These calculated values have been blurred a little, so none is exact

approximate r2SCAN predicts that K(i) carrying total charge +1 in Si3N4 [P63/m] (β-phase) has a migration barrier (along [0 0 1]) of 0.39 eV.

approximate HSE06 gives P interstitial with charge +5 in Y2O3 (bixbyite) (remark: r2SCAN's barrier changed by -0.50 eV from the smaller supercell to the larger, so it may not be converged in the cell's size) a migration enthalpy (in all three dimensions) of 2.94 eV.

approximate r2SCAN gives Sn(i)(+4) in ZrO2 (monoclinic) a long-range migration barrier (along [1 0 1]) of 2.43 eV.

approximate r2SCAN gives the 0 state of the Ni interstitial in BN [P63/mmc] (hexagonal) a rate-limiting migration barrier (within the (0 0 1) plane) of 0.59 eV.

approximate HSE06 gives interstitial Cl carrying total charge +1 in GaP (zinc-blende) a migration barrier (in all three dimensions) of 1.19 eV.

approximate r2SCAN predicts that As_P + V_P complex in charge state -1 in InP (zinc-blende) has a kinetic barrier to long-range diffusion (in all three dimensions) of 2.75 eV.

approximate r2SCAN gives Co in interstitial configuration [+1] in bulk 2H-WSe2 (unpaired electrons: 2) a migration enthalpy (within the (0 0 1) plane) of 0.06 eV.

approximate r2SCAN gives interstitial N atoms, q = +3 in rutile TiO2 a migration barrier (in all three dimensions) of 0.94 eV.

approximate r2SCAN predicts that diffusing He interstitials in TaN [P-6m2] (WC-type) has a kinetic barrier to long-range diffusion (along [0 0 1]) of 1.14 eV.

approximate r2SCAN predicts that substitutional Co on the Nb sublattice diffusing with a Nb vacancy in Nb [Im-3m] (bcc) has a hopping barrier for long-range diffusion (in all three dimensions) of 1.39 eV.

approximate r2SCAN predicts that vacancy-assisted Mo on Al sites (with V_Al) in Al (fcc) has a migration enthalpy (in all three dimensions) of 2.61 eV.

approximate r2SCAN predicts that mobile interstitial B in Ni [Fm-3m] (fcc) has a kinetic barrier to long-range diffusion (in all three dimensions) of 1.45 eV.

approximate r2SCAN predicts that interstitial Na diffusion in SiGe [F-43m] (ordered zinc-blende, charge +1) has an energy barrier for diffusion (excluding formation) (in all three dimensions) of 0.87 eV.

approximate r2SCAN predicts that mobile interstitial N carrying total charge +3 in Y3Al5O12 [Ia-3d] (garnet) has a migration barrier (in all three dimensions) of 0.87 eV.

approximate r2SCAN gives H atom at an interstitial site, q = -1 in diamond a migration energy (in all three dimensions) of 2.68 eV.

approximate r2SCAN predicts that interstitial Si with charge +4 in Ga2O3 (β-phase) (remark: In r2SCAN a form with the displaced host atom further from the guest, or the host further rearranged, lies up to 0.2 eV below the lowest compact form) has a hopping barrier for long-range diffusion (along [0 0 1]) of 1.62 eV.

approximate r2SCAN predicts that Hf-site La with an adjacent Hf vacancy with charge -5 in HfO2 [Pca21] (polar orthorhombic) (remark: The r2SCAN search in 96 sites also met a path whose top is at only about 2.7 eV) has a diffusion barrier (within the (0 1 0) plane) of 3.09 eV.

approximate r2SCAN gives La migration by the interstitial mechanism in BAs [F-43m] (zinc-blende, charge +3) (remark: r2SCAN's barrier changed by -0.31 eV from the smaller supercell to the larger, so it may not be converged in the cell's size; The final single points moved r2SCAN's barrier by +0.19 eV, so it depends on the k-points, or on which electronic state a run finds) a migration barrier (in all three dimensions) of 1.99 eV.

approximate r2SCAN gives migration of interstitial boron in YOF [R-3m] (rhombohedral, charge -1) (remark: At the lowest form the closed shell isn't the lowest electronic state) a long-range migration barrier (within the (0 0 1) plane) of 1.02 eV.

approximate r2SCAN predicts that interstitial Pd in charge state 0 in MoS2 [P63/mmc] (bulk 2H) has a migration barrier (within the (0 0 1) plane) of 0.7 eV.

approximate r2SCAN predicts that Br_int carrying total charge -1 in CaF2 (fluorite-type) has a hopping barrier for long-range diffusion (within the (1 1 1) plane) of 0.62 eV.

approximate HSE06 predicts that interstitially diffusing Br [+1] in GaSb [F-43m] (zinc-blende) (remark: The final single points moved r2SCAN's barrier by -0.14 eV, so it depends on the k-points, or on which electronic state a run finds) has a long-range migration barrier (in all three dimensions) of 1.41 eV.

approximate r2SCAN gives the +1 state of Li_i in Al2O3 (θ-phase) a rate-limiting migration barrier (along [0 1 0]) of 0.11 eV.

approximate r2SCAN predicts that silver hopping via vacancies in Ti [P63/mmc] (hcp, on Ti's site, paired with a vacancy of Ti) has a migration barrier (within the (0 0 1) plane) of 0.58 eV.